Predictions of a model fitted to DFT for possibly hypothetical materials

a KTaO$_{3}$/SrZrO$_{3}$ heterostructure, coherently strained to (001)-oriented SrHfO$_{3}$ was studied in an ML model of a dielectric-dependent hybrid with spin–orbit coupling (remark: this method failed a lab check), where its conduction band discontinuity ΔE$_{c}$ (positive if higher in SrZrO$_{3}$) equals 1.88 eV.
a β-(Al$_{x}$Ga$_{1-x}$)$_{2}$O$_{3}$ (x = 0.375)/β-(In$_{x}$Ga$_{1-x}$)$_{2}$O$_{3}$ (x = 0.125) heterostructure, coherently strained to (001)-oriented β-Al$_{0.25}$Ga$_{1.75}$O$_{3}$ was studied in an ML model of a dielectric-dependent hybrid with spin–orbit coupling (remark: this method failed a lab check), where its conduction band discontinuity ΔE$_{c}$ (positive if higher in β-In$_{0.25}$Ga$_{1.75}$O$_{3}$) equals -0.83 eV.
Within an ML model of a dielectric-dependent hybrid with spin–orbit coupling, a K$_{0.5}$Na$_{0.5}$Ta$_{0.5}$Sb$_{0.5}$O$_{3}$/NaSbO$_{3}$ heterostructure, coherently strained to (001)-oriented Sr$_{0.5}$Pb$_{0.5}$TiO$_{3}$ (remark: this method failed a lab check) is found to have a conduction band discontinuity ΔE$_{c}$ (positive if higher in NaSbO$_{3}$) of -2.39 eV.
Within an ML model of a dielectric-dependent hybrid with spin–orbit coupling, a Sr$_{0.5}$Pb$_{0.5}$Sn$_{0.75}$Ti$_{0.25}$O$_{3}$/BaZr$_{x}$Sn$_{1-x}$O$_{3}$ (x = 0.75) heterostructure, coherently strained to (001)-oriented SrHfO$_{3}$ (remark: this method failed a lab check) is found to have a conduction band discontinuity ΔE$_{c}$ (positive if higher in BaZr$_{0.75}$Sn$_{0.25}$O$_{3}$) of 0.93 eV.
Within an ML model of a dielectric-dependent hybrid with spin–orbit coupling, a β-Al$_{1.25}$In$_{0.5}$Ga$_{0.25}$O$_{3}$/β-Ga$_{2}$O$_{3}$ heterostructure, coherently strained to (001)-oriented β-In$_{0.25}$Ga$_{1.75}$O$_{3}$ (remark: this method failed a lab check) is found to have a conduction band discontinuity ΔE$_{c}$ (positive if higher in β-Ga$_{2}$O$_{3}$) of -0.51 eV.
Within an ML model of a dielectric-dependent hybrid with spin–orbit coupling, an AgTaO$_{3}$/Ba$_{0.5}$Sr$_{0.5}$Hf$_{0.75}$Ti$_{0.25}$O$_{3}$ heterostructure, coherently strained to (001)-oriented BiSc$_{0.75}$In$_{0.25}$O$_{3}$ (remark: this method failed a lab check) is found to have a conduction band discontinuity ΔE$_{c}$ (positive if higher in Ba$_{0.5}$Sr$_{0.5}$Hf$_{0.75}$Ti$_{0.25}$O$_{3}$) of 0.60 eV.
Within an ML model of a dielectric-dependent hybrid with spin–orbit coupling, β-Al0.5In0.5GaO3/β-AlIn0.25Ga0.75O3 on β-Al0.25In0.25Ga1.5O3(010) (remark: this method failed a lab check) is found to have a conduction band discontinuity ΔE$_{c}$ (positive if higher in β-AlIn$_{0.25}$Ga$_{0.75}$O$_{3}$) of 0.69 eV.
a Ba$_{x}$Pb$_{1-x}$TiO$_{3}$ (x = 0.5)/CaSnO$_{3}$ heterostructure, coherently strained to (001)-oriented SrTiO$_{3}$ was studied in an ML model of a dielectric-dependent hybrid with spin–orbit coupling (remark: this method failed a lab check), where its conduction band discontinuity ΔE$_{c}$ (positive if higher in CaSnO$_{3}$) equals 0.91 eV.